All results below come from a machine-learned surrogate that estimates what the named method would give; none is a calculation or measurement. Some random noise has been added.

In ML-predicted r2SCAN, the interface segregation energy (lowest-energy interface site minus semiconductor bulk site) associated with the amorphous SiO1.22N0.52/silicon(001) heterointerface hosting one Ag atom in an interstitial position (remark: an idealized interface; a learned potential made the glass) is about -1.5 eV.
With exchange and correlation described by ML-predicted r2SCAN, the dopant segregation energy (positive if the dopant prefers the semiconductor interior to every interface site) for one Cr atom in an interstitial position in the interfacial region of Zr5Si3/germanium(110) (remark: an idealized interface) is -3.05 eV.
Entry for one Cr atom in an interstitial position sitting between the amorphous Ta0.9Nb0.1O2.5 film and the silicon(001) surface (remark: an idealized interface; a learned potential made the glass): ML-predicted r2SCAN segregation energy (final minus initial energy as the dopant leaves the semiconductor interior for the best interface site) = -0.1 eV.
This section concerns a substitutional Be atom sitting between the tantalum carbide film and the germanium(110) surface (remark: an idealized interface), whose segregation energy (minimum dopant energy over interface sites minus its energy within the semiconductor) in ML-predicted r2SCAN is -0.6 eV.
The segregation energy that ML-predicted r2SCAN assigns to N occupying one Si site at the HfZn2 (relaxed from COD 7221109)/silicon(001) interface (remark: an idealized interface) is -2.4 eV.
For Te substituting for Si at the interface of amorphous Ta0.8B0.2O2.3 on Si3Ge(001) (remark: an idealized interface; a learned potential made the glass), we find the ML-predicted r2SCAN segregation energy (negative when the best interface site is more stable than a site inside the semiconductor) to be -1.6 eV.
Here the interfacial segregation energy (energy at the preferred interface site, taking the semiconductor interior as zero) for one Bi atom in place of a host Si atom located at the silicon(001)/RuZn3 boundary (remark: an idealized interface) is given by ML-predicted r2SCAN as about -1.1 eV.
When an interface between zinc and silicon(110) containing interstitial Na (remark: an idealized interface) is treated with ML-predicted r2SCAN, the segregation energy (energy change on moving the dopant from inside the semiconductor to its most stable interface site) is about -1.51 eV.
The segregation energy (final minus initial energy as the dopant leaves the semiconductor interior for the best interface site) that ML-predicted r2SCAN assigns to an extra H atom between lattice sites at the interface between amorphous B0.9Hf0.1O1.55 and silicon(001) (remark: an idealized interface; a learned potential made the glass) is -0.3 eV.
The ML-predicted r2SCAN value of the segregation energy per atom (most stable interface position minus a position inside the semiconductor) for an interstitial Ag atom at the buried interface of Zr5Si3-covered silicon(111) (remark: an idealized interface) is -1.41 eV.
Within ML-predicted r2SCAN, the segregation energy for C at a site normally held by Si at the junction of tin (white tin) and silicon(111) (remark: an idealized interface) comes to -0.1 eV.
